Wherever a method is named below, the value is a machine-learned estimate of what it would give, not a calculation or measurement. Some random noise has been added.

Turning to a film of TiN(001) on quartz-type SiO2(0001) with B at a dose of 1.4e15 cm^-2 at the interface (remark: not checked against measurements), the surrogate r2SCAN separation energy per unit area (after relaxation, impurity kept on the side that minimizes the energy) amounts to 0.11 J/m².
In the case of Sn(100) on LaOBr(001) (matlockite structure) with Cl at 0.58 monolayer coverage trapped beneath the film (remark: this method failed a lab check: a work of adhesion's change between two substrates), the work of adhesion (energy per area to part the interface into relaxed surfaces, leaving the impurity where the energy is lower) from surrogate r2SCAN+rVV10 is 0.38 J/m2.
For Ti(0001) on ScN(001) (rock salt structure) with C at an areal density of 8.9 nm^-2 where the two meet (remark: this method failed its lab check), the work of separation (relaxed, with the impurity staying on whichever surface gives the lower energy) expected from surrogate r2SCAN+rVV10 is about 2.09 J/m2.
Estimated relaxed adhesion energy (work per area to split the interface, minimized over which surface keeps the impurity) for Cu(111) on Ti-ended 211 MAX-type Ti2SC(0001) with an amount of H equivalent to 2/3 ML trapped beneath the film (remark: not checked against measurements) (surrogate r2SCAN): 1.5 J/m².
Based on surrogate r2SCAN, the work of separation (relaxed separated slabs minus the joined interface, per unit area, with the impurity on its preferred side) for an interface holding an amount of N equivalent to 0.17 ML between Rh(111) and tetragonal zirconia-type HfO2(001) (remark: not checked against measurements) is estimated at 0.9 J/m².
Going by surrogate r2SCAN+rVV10, the relaxed separation work for the Au(001)-on-rock salt-type VC(001) interface carrying an amount of N equivalent to 0.27 ML (remark: this method has passed no lab check, and failed one on pairs that react) should be 0.9 J/m2.
We report the surrogate r2SCAN relaxed work of separation for the Al(111)-on-MgB-ended MgB2(10-14) (aluminium diboride structure) interface carrying P at 0.56 monolayer coverage (remark: not checked against measurements) as about 1.26 J/m².
